Estimates for ideal, clean interfaces

| Crystal | Theory | Work of separation [J/m²] |
|---|---|---|
| ZrAl₃(001)/NiTe₂(0001) | ML-estimated r²SCAN+rVV10 | 1.4 |